Estimates, from a fitted model

Columns: ML-estimated transverse sound speed [km/s]; ML-estimated enthalpy of formation [eV/atom]; ML-estimated average atomic volume [Å³]; ML-estimated Debye temperature [K]
Ir3C (Pnma) is 2.8 0.01 12.29 334
Ag2Se0.9S0.1 is 1.2 -0.12 20.3 147
Mo2PdN is 3.1 -0.27 12.52 399
ZrNb2Al is 2.6 -0.27 18.70 277
Lu2Se3 is 2.0 -2.02 27.0 216
TeCoSb is 2.9 -0.26 20.6 332
MnFe4O7 (P63/m) is 3.5 -1.76 10.63 517
Ag3SiTe3 (P21/c) is 1.2 -0.15 26.6 131
Y2AgSb3 is 2.1 -0.88 25.6 245
Cr0.4P1.6AlC is 4.4 -0.28 14.47 504
TiB12 is 8 -0.23 7.54 1082
S5O12 is 1.8 -1.18 16.80 207
Yb2Zr is 1.5 -0.03 32.0 155
ZrMo0.95Cr0.05Fe is 2.6 -0.17 16.15 332
Sr4YBe2P5 is 3.2 -1.15 23.2 348
ZrFeSb (F-43m) is 2.8 -0.58 19.08 332
Cr23Sc6 is 3.3 0.02 14.12 464
AgTl2I2.94Br0.06 is 1.1 -0.53 34.8 108
Os4(In2S)3 is 2.1 -0.22 19.65 227
Cu0.88Ag0.12InTe2 is 1.8 -0.32 29.9 190
Zr3GeC2 is 4.2 -1.02 15.05 560
Ba0.42Ni4Sb4.4Sn7.6 is 2.3 -0.27 22.5 267
TiNiP is 4.0 -1.07 12.48 518
K5ZrAs3 (P21/c) is 1.8 -0.70 32.7 195
Cu2.9Ag0.1SbSe4 is 2.0 -0.22 22.7 235
SrCaZnSb2 (Cmc21) is 2.2 -0.90 29.4 234
CaAg4SeO6 is 1.8 -0.99 14.52 238
Pr3Sb5As2 is 2.1 -0.93 27.3 219
CdSiN2 is 3.9 -0.72 11.79 556
TiTa4S8 is 2.9 -1.29 18.10 320
Cu0.06Ag0.94InTe2 is 1.5 -0.29 32.6 160
CeSn0.05Si0.95O4 is 3.5 -3.40 12.61 485